Machine-learning estimates for real and hypothetical materials

At the ML-r2SCAN+rVV10 level, monolayer PtS2 on Sb(0001) shows a work of adhesion W_adh for rigid separation of 0.26 J m-2.
At the ML-r2SCAN+rVV10 level, the Sc(0001)/ML α-In₂Se₃ (octahedral In down) junction shows a work of adhesion W_adh for rigid separation of 6.59 J m-2.
According to ML-r2SCAN+rVV10, the Rh(100)/ML PtSe₂ junction has a work of adhesion W_adh for rigid separation of 1.95 J m-2.
At the ML-r2SCAN+rVV10 level, the RhTe₂/ML PbI₂ junction shows a work of adhesion W_adh for rigid separation of 0.21 J m-2.
At the ML-r2SCAN+rVV10 level, the Cu(100)/ML MoS₂ junction shows a work of adhesion W_adh for rigid separation of 1.12 J m-2.
According to ML-r2SCAN+rVV10, the As(0001)/ML BiOI junction has a work of adhesion W_adh for rigid separation of 0.23 J m-2.
At the ML-r2SCAN+rVV10 level, monolayer InSe on Ti(0001) shows a work of adhesion W_adh for rigid separation of 5.13 J m-2.
According to ML-r2SCAN+rVV10, the PtTe₂/ML HfSe₂ junction has a work of adhesion W_adh for rigid separation of 0.26 J m-2.
At the ML-r2SCAN+rVV10 level, the ZrSiTe/ML ZrS₂ junction shows a work of adhesion W_adh for rigid separation of 0.26 J m-2.
At the ML-r2SCAN+rVV10 level, the ZrN(100)/ML PdS₂ junction shows a work of adhesion W_adh for rigid separation of 2.77 J m-2.
According to ML-r2SCAN+rVV10, the TaS₂/ML ZrS₂ junction has a work of adhesion W_adh for rigid separation of 0.26 J m-2.
According to ML-r2SCAN+rVV10, the NbC(100)/ML WSe₂ junction has a work of adhesion W_adh for rigid separation of 0.57 J m-2.
According to ML-r2SCAN+rVV10, monolayer ZrNCl on Pb(100) has a work of adhesion W_adh for rigid separation of 0.28 J m-2.
At the ML-r2SCAN+rVV10 level, the Ir(111)/ML HfS₂ junction shows a work of adhesion W_adh for rigid separation of 1.37 J m-2.
At the ML-r2SCAN+rVV10 level, the Cd(101̄0)/ML WS₂ junction shows a work of adhesion W_adh for rigid separation of 0.40 J m-2.
At the ML-r2SCAN+rVV10 level, the Rh(111)/ML SnO junction shows a work of adhesion W_adh for rigid separation of 2.33 J m-2.